Properties predicted by machine learning for materials that may not exist (not calculations).

The (120) surface of CeSb2 (Cmce) was studied in ML-DFT-r2SCAN, where its surface energy equals 0.7 J m-2.